amorphous Sb55S45 by ML-r2SCAN+rVV10 (remark: a learned potential made the glass) => formation energy -0.10 eV per atom
amorphous Si₀.₆₆Hf₀.₂₄In₀.₁O₁.₉₅ by ML-r2SCAN+rVV10 (remark: a learned potential made the glass) => formation energy -3.01 eV per atom
amorphous Fe55Nb23Co22 by ML-DFT (r2SCAN) (remark: a learned potential made the glass) => formation energy 0.11 eV per atom
amorphous Zn62Al18Ga13Si7 oxide by ML-r2SCAN+rVV10 (remark: a learned potential made the glass) => formation energy -2.08 eV per atom
amorphous Zr₀.₄₉Al₀.₃₂Si₀.₁Y₀.₀₉O₁.₇₉₅ by ML-r2SCAN+rVV10 (remark: a learned potential made the glass) => formation energy -3.48 eV per atom
amorphous Ta₀.₀₉S₀.₉₁ by ML-r2SCAN+rVV10 (remark: a learned potential made the glass) => formation energy -0.12 eV per atom
amorphous Zr89Hf7Sr4 oxide by ML-r2SCAN+rVV10 (remark: a learned potential made the glass) => formation energy -3.67 eV per atom
amorphous Si₀.₇₁Ca₀.₁₅P₀.₁₄O₁.₉₂ by ML-r2SCAN+rVV10 (remark: a learned potential made the glass) => formation energy -2.93 eV per atom
amorphous Nb₀.₅La₀.₄₂Si₀.₀₈O₂.₀₄ by ML-r2SCAN+rVV10 (remark: a learned potential made the glass) => formation energy -3.29 eV per atom
amorphous B₀.₄₅C₀.₃₁N₀.₂₄ (2.464 g/cm3) by ML-r2SCAN+rVV10 (remark: a learned potential made the glass) => formation energy -0.20 eV per atom
amorphous Ge₀.₄₁Si₀.₂₇Ti₀.₁₉Ta₀.₁₃O₂.₀₆₅ by ML-r2SCAN+rVV10 (remark: a learned potential made the glass) => formation energy -2.51 eV per atom
amorphous Al59O41 oxide by ML-r2SCAN+rVV10 (remark: a learned potential made the glass) => formation energy -3.02 eV per atom
amorphous BiSiBOxNy (Bi:Si:B = 42:35:23, O:N = 80:20) by ML-r2SCAN+rVV10 (remark: a learned potential made the glass) => formation energy -1.92 eV per atom
amorphous LaAlZrHfOxNy (La:Al:Zr:Hf = 36:24:21:19, O:N = 33:67) by ML-r2SCAN+rVV10 (remark: a learned potential made the glass) => formation energy -2.21 eV per atom
amorphous Ga15W7Se78 by ML-r2SCAN+rVV10 (remark: a learned potential made the glass) => formation energy -0.27 eV per atom
amorphous Hf₀.₄₄Y₀.₃Nb₀.₁₄Zr₀.₁₂O₁.₉₂ by ML-r2SCAN+rVV10 (remark: a learned potential made the glass) => formation energy -3.65 eV per atom